Predictions of a model fitted to DFT (not first-principles results):

| Formula | Symmetry | System | Method | Remark | Result |
|---|---|---|---|---|---|
| interface between TiAl and GaP(110) | - | - | ML-r2SCAN | - | interface energy E_int 0.12 J m⁻² |
| Al9Ni3Ta2 | I4/mmm, #139 | - | ML-HSE06 | - | estimated electronic band gap 0.00 eV |
| Ag2In2S3Se | C2, #5 | Se-site N (N_Se) | ML-r2SCAN+rVV10 with HSE06 band edges | further charges may be stable | ε(0/1−) − Ev 0.56 eV |
| monolayer GaSe on RuO2(110) | - | - | ML-r2SCAN+rVV10 with HSE06 band edges | this method failed a lab check | barrier height ΦBn 2.09 eV |
| CuZn(110)/wolframite-type MgWO4(010) | - | - | ML-r2SCAN+rVV10 with HSE06 band edges | - | barrier height ΦBn 0.96 eV |
| MgWO4 | I41/a | - | ML-HSE06 | - | static k value 16.1 |
| Hf0.52Zr0.41Si0.07O0.14N1.24 glass | - | - | ML-r2SCAN with HSE06's shift | a learned potential made the glass; this method failed a lab check | estimated optical band gap Eg from the Tauc plot 2.73 eV |
| β-Al0.5In0.5GaO3/β-AlGaO3 on β-Ga2O3(−201) | - | - | an ML model of a dielectric-dependent hybrid + SOC | this method failed a lab check | valence band lineup (β-Al0.5In0.5GaO3 measured from β-AlGaO3) 0.58 eV |
| Na0.5K0.5NbO3/La0.5Bi0.5Al0.25Lu0.75O3 heterostructure, coherently strained to (001)-oriented SrSnO3 | - | - | an ML model of a dielectric-dependent hybrid + SOC | this method failed a lab check | valence band lineup (K0.5Na0.5NbO3 measured from La0.5Bi0.5Al0.25Lu0.75O3) -0.77 eV |
| CMoTa(1 1 0) | P4/nmm, #129 | - | ML-r2SCAN | - | workfunction 4.36 eV |
| Ir | Fm-3m, #225 | dilute-limit Br incorporation | ML-r2SCAN | - | heat of solution ΔH_sol from the pure element 3.57 eV |
| monoclinic Bi2Se3O10(100) on rhombohedral NaYS2(10-14) | - | - | ML-r2SCAN+rVV10 | this method failed a lab check | interfacial work of separation 0.59 J m⁻² |
| Y4Sb3O | P-43n | (100) surface | ML-r2SCAN | - | workfunction 3.48 eV |
| Be2Se3Zn | P6_1, #169 | Be vacancy (V_Be), defect formation energy minimized over growth conditions | ML-r2SCAN+rVV10 with HSE06 band edges | further charges may be stable | formation energy with the Fermi level at midgap 0.13 eV |
| ZrO(CO3) | Pnma | - | ML-r2SCAN+rVV10 | - | average electron effective mass 2.14 m₀ |
| Zn(0001)/monolayer SnSe2 contact | - | - | ML-r2SCAN+rVV10 | - | unrelaxed work of separation W_sep 0.65 J m⁻² |
| β-Al0.5Ga1.5O3/β-AlIn0.5Ga0.5O3 on β-Al0.5In0.5GaO3(010) | - | - | an ML model of a dielectric-dependent hybrid + SOC | this method failed a lab check | valence band lineup (β-Al0.5Ga1.5O3 measured from β-AlIn0.5Ga0.5O3) 0.18 eV |
| Mg5Zn6Zr | P-3m1, #164 | - | ML-r2SCAN, quasi-harmonic to first order | - | mean linear thermal expansion coefficient at 300 K from r2SCAN 19.5 ppm/K |
| CoNi2Ta4 | R-3m, #166 | - | ML-r2SCAN | - | E_form -0.15 eV per atom |
| Mg14CrVO16 | Pmmm | - | ML-r2SCAN+U | - | average electron effective mass 4.1 m₀ |
| CaKS4Tc | P2_1/m, #11 | - | ML-HSE06 | - | estimated electronic band gap 1.30 eV |
| Co2N20Nb17Y | R3m, #160 | - | ML-r2SCAN | - | E_form -1.19 eV per atom |
| AlPtSi(1 0 0) | Cmce, #64 | - | ML-r2SCAN | - | workfunction 4.76 eV |
| interface between Sc and 3C-SiC(110) | - | - | ML-r2SCAN with HSE06 band edges | this method failed a lab check | barrier height ΦBn 0.55 eV |